A fitted model's guesses for possibly hypothetical materials

| formula | space group | method | resistivity at 300 K [μΩ cm] |
|---|---|---|---|
| ZrHf3N4 | Pm-3m | ML-r2SCAN | 14.4 |
| AuMgN<sub>4</sub>PTi<sub>4</sub> | No. 6 | ML-PBEsol + SOC | 48 |
| BSb<sub>6</sub>Zr<sub>10</sub> | No. 162 | ML-PBEsol + SOC | 90 |
| Sn<sub>4</sub>Zr<sub>5</sub> | No. 64 | ML-r2SCAN | 59 |
| N<sub>13</sub>W<sub>2</sub>Y<sub>8</sub> | No. 187 | ML-PBEsol | 116 |
| Au<sub>5</sub>Ir<sub>5</sub>Li<sub>2</sub>Se<sub>2</sub> | No. 216 | ML-r2SCAN | 64 |
| B<sub>3</sub>Ge<sub>6</sub>Rh<sub>3</sub>W<sub>4</sub> | No. 148 | ML-PBEsol + SOC | 95 |
| Al<sub>3</sub>B<sub>16</sub>Fe<sub>4</sub>Mg | No. 25 | ML-r2SCAN | 38.6 |
| Co<sub>6</sub>Fe<sub>3</sub>Pd<sub>14</sub>Zn<sub>13</sub> | No. 119 | ML-PBEsol | 11.6 |
| AgGa<sub>2</sub>Se<sub>8</sub>Y<sub>8</sub> | No. 2 | ML-r2SCAN | 79 |
| NSc<sub>3</sub>Zr | No. 201 | ML-r2SCAN | 106 |
| Au<sub>2</sub>C<sub>3</sub>Zr | No. 164 | ML-PBEsol | 18.5 |